Properties predicted by machine learning for materials that may not exist (not simulated directly):

crystal & method & remark & work of interfacial separation per unit area [J/m2] \\
\hline
Rh(001) on MoSi2(110) (molybdenum disilicide structure) & ML-r2SCAN+rVV10 & this method failed a lab check & 5.30 \\
AgMg(110) on Si-ended La2SiO5(010) (X1 oxyorthosilicate structure) & ML-r2SCAN+rVV10 & this method failed a lab check & 0.87 \\
Cu(001) deposited on Al-ended 211 MAX-type Ti$_{2}$AlN(0001) & ML-r2SCAN+rVV10 & this method failed a lab check & 3.48 \\
Ru(0001) deposited on spinel-type ZnAl$_{2}$O$_{4}$(001) & ML-r2SCAN+rVV10 & this method failed a lab check & 1.18 \\
Cu(001) deposited on Ti-ended 312 MAX-type Ti$_{3}$AlC$_{2}$(0001) & ML-r2SCAN+rVV10 & this method failed a lab check & 4.22 \\
In(101) on PbWO4(001) (scheelite structure) & ML-r2SCAN+rVV10 & this method failed a lab check & 0.39 \\
AgMg(110) deposited on rock salt-type VC(110) & ML-r2SCAN+rVV10 & this method failed a lab check & 2.83 \\
Cu$_{3}$Au(111) deposited on MnP-type NiGe(210) & ML-r2SCAN+rVV10 & this method failed a lab check & 2.42 \\